Neural-network predictions for known or invented materials (not first-principles results).

Within ML-r²SCAN, Cd$_2$SrRb$_2$O$_4$ in No. 12 is found to have an electron effective mass m* of 0.41 m0. C7H9SbS3 in P212121 was studied in ML-r2SCAN+rVV10, where its electron effective mass m* equals 3.4 m0. Zr$_2$Rb$_4$Ge$_3$O$_{12}$ in No. 167 was studied in ML-r²SCAN, where its electron effective mass m* equals 0.54 m0. KCr5S8 in Cm was studied in ML-r²SCAN, where its electron effective mass m* equals 2.58 m0. Within ML-r2SCAN+U+rVV10, Ag2CoBr4 in I-42m is found to have an electron effective mass m* of 1.20 m0. C$_{22}$H$_{30}$O$_6$S$_2$ in No. 2 was studied in ML-r²SCAN, where its electron effective mass m* equals 6.5 m0. InZnNS in No. 160 (carriers: electrons) was studied in ML-HSE06 with spin-orbit coupling where it matters, over all directions, where its electron effective mass m* equals 0.136 m0. Te$_2$SF$_2$ in No. 137 was studied in ML-r²SCAN, where its electron effective mass m* equals 0.32 m0.